Calculated results with some random noise added

α-quartz SiO2, complex of substitutional B on the Si sublattice and a Ge_Si substitution by approximate HSE06 -> charge-conserving binding energy for B_Si(+1) + Ge_Si(0) → B_Si–Ge_Si(+1) 0.23 eV
monoclinic HfO2, H atom at an interstitial site beside a H atom at an interstitial site by approximate HSE06 -> binding energy (Fermi level at the host's own trapped hole's level) -0.04 eV
β-Ga2O3, complex of Be substituting for Ga and a Mg atom occupying a Ga site by approximate HSE06 -> complex binding energy, Be_Ga(0) + Mg_Ga(0) → Be_Ga–Mg_Ga(0) 0.67 eV
4H-SiC [P63mc], Be substituting for Si paired with the O_i defect at nearest-neighbour distance by approximate HSE06 (remark: Be_Si–O_i can rearrange into a lower defect) -> binding energy of the complex formed via Be_Si(-1) + O_i(0) → Be_Si–O_i(-1) 1.81 eV
α-Al2O3, complex of substitutional C on the O sublattice and Ca in place of one Al atom by approximate HSE06 (remark: C_O–Ca_Al(+5) may not be converged; C_O(+6) may not be converged) -> fixed-charge binding energy for C_O(+6) + Ca_Al(-1) → C_O–Ca_Al(+5) 5.16 eV